In place of calculations or measurements, all entries below give a machine-learned model's estimate of what the named method would yield. Some random noise has been added.

For reference, the estimated r2SCAN meta-GGA segregation energy (best interface site versus semiconductor bulk, negative values favour pile-up) for the Y3Si5/SiGe(100) heterointerface hosting a single indium atom replacing Si (remark: an idealized interface) is about -1.1 eV.
If estimated r2SCAN meta-GGA is used for WGe2 on Si(100) with substitutional bismuth at the interface (remark: an idealized interface), the resulting solute segregation energy (energy with the dopant at its preferred interface site less that with it in the semiconductor) is about -1.7 eV.
[estimated r2SCAN meta-GGA] The segregation energy (minimum dopant energy over interface sites minus its energy within the semiconductor) for a substitutional bismuth atom in the interfacial region of Ta2Co/Si(100) (remark: an idealized interface) is -0.8 eV.
What does estimated r2SCAN meta-GGA give for the dopant segregation energy (positive if the dopant prefers the semiconductor interior to every interface site) of an interstitial tantalum atom at the buried interface of Ir2Si (Co2Si type)-covered Si(110) (remark: an idealized interface)? -2.83 eV.
Our estimated r2SCAN meta-GGA estimate of the segregation energy (best interface site versus semiconductor bulk, negative values favour pile-up) for the WGe2/Si(111) heterointerface hosting the nitrogen-on-Si substitution (remark: an idealized interface) is -1.9 eV.
For the interfacial segregation energy for an interface between HfRh (relaxed from COD 1522742) and Si(111) containing one boron atom in an interstitial position (remark: an idealized interface), the estimated r2SCAN meta-GGA value is -2.6 eV.
Note on the CuZn/Ge(111) heterointerface hosting one iron atom in an interstitial position (remark: an idealized interface): interface segregation energy (lowest-energy interface site minus semiconductor bulk site) with estimated r2SCAN meta-GGA is -1.9 eV.
Result for substitutional carbon on the Si site located at the Si(100)/Ba0.8La0.2O1.1 boundary (remark: an idealized interface; a learned potential made the glass), estimated r2SCAN meta-GGA level, interface segregation energy (referenced to the dopant inside the semiconductor, negative if the best interface site attracts it): -1.49 eV.
The segregation energy per atom (most stable interface position minus a position inside the semiconductor) for an extra nitrogen atom between lattice sites at the interface of YPt3 on Ge(111) (remark: an idealized interface), according to estimated r2SCAN meta-GGA, is -2.0 eV.
The value we adopt for the estimated r2SCAN meta-GGA bulk-to-interface transfer energy (dopant energy at the best interface site minus that in the semiconductor) of zinc substituting for Si at the buried interface of MoB (relaxed from COD 9008953)-covered SiGe(100) (remark: an idealized interface) is about -1.30 eV.
For boron substituting for Si at the interface that Si(111) forms with Ca2N (relaxed from COD 2200084) (remark: an idealized interface), we find the estimated r2SCAN meta-GGA best-site segregation energy (interface minus semiconductor interior) to be -0.33 eV.
With the estimated r2SCAN meta-GGA functional, the bulk-to-interface transfer energy (dopant energy at the best interface site minus that in the semiconductor) for one arsenic atom in place of a host Ge atom at an interface site in the C49-TiSi2/Ge(100) stack (remark: an idealized interface) works out to -1.49 eV.
The minimum segregation energy (interface minus semiconductor interior, at the most favourable site) obtained with estimated r2SCAN meta-GGA for selenium substituting for Si at the interface between LaCu2 and Si(100) (remark: an idealized interface) is -3.10 eV.
The estimated r2SCAN meta-GGA data give the interface segregation energy for bismuth on a host lattice site located at the Ge(111)/TiSi2 boundary (remark: an idealized interface) as -1.4 eV.
In the estimated r2SCAN meta-GGA description of substitutional nitrogen on the Si site at the boundary between Si(100) and a film of Pd (remark: an idealized interface), the dopant segregation energy (positive if the dopant prefers the semiconductor interior to every interface site) is -2.7 eV.
For a system consisting of bismuth substituting for Si sitting between the Ta0.9Nb0.1O2.5 film and the Si(100) surface (remark: an idealized interface; a learned potential made the glass), the estimated r2SCAN meta-GGA bulk-to-interface transfer energy (dopant energy at the best interface site minus that in the semiconductor) is -0.8 eV.
